Approximate values from a learned model (not calculations).

We ran ML-r2SCAN+rVV10 on Al2O3-SiO2-P2O5 glass (molar ratio 40.9:48.5:10.6) (remark: a learned potential made the glass) and found that its Young's modulus (Y) is 89 GPa.
We ran ML-r2SCAN+rVV10 on bilayer Li2Ti(OH)6 (remark: this method failed a lab check) and found that its work of separation is 0.53 J/m2.
When monolayer BiOCl on ZrSiSe is calculated with ML-r2SCAN+rVV10, the ideal work of separation (unrelaxed) is 0.2 J/m2.
When Sb32Ge27S22Te19 glass is calculated with ML-r2SCAN with HSE06's shift (remark: a learned potential made the glass; this method failed a lab check), the estimated optical band gap E_g from the Tauc plot is 0.5 eV.
When the (107) surface of SrRh2B2N (I4/mmm) is calculated with an ML model of the study of adsorption in HSE06 (starting from r2SCAN's structures), the hybrid-DFT (HSE06) adsorption energy for *N is 0.0 eV.
When Mg3IrTa4 (I4/mmm) is calculated with ML-r2SCAN meta-GGA, the plasma energy ħω_p is 3.8 eV.
When Ti3WNi2 (#123) is calculated with ML-r2SCAN meta-GGA, the plasma energy ħω_p is 4.1 eV.
We ran ML-HSE06 hybrid DFT on Zr on Er's site in TbErAg2Se4 (Cmm2) (remark: further charges may be stable; 4f levels left out) and found that its ε(+/0) − E_v is 1.2 eV.
When Sc3Al2B3O12 (#230) is calculated with ML-r2SCAN+U and HSE06, the static k value is 13.
We ran ML-r2SCAN+rVV10 on ScPt(110) (Pm-3m) on zinc metavanadate (10-1) (C2/m) (remark: this method failed a lab check) and found that its work of separation is 2.2 J/m2.
When LiInSn2N4 (#121) is calculated with ML-HSE06 hybrid DFT, the estimated bandgap is 1.4 eV.
When BeB12H12 (R-3) is calculated with ML-r2SCAN+U and HSE06, the static k value is 3.8.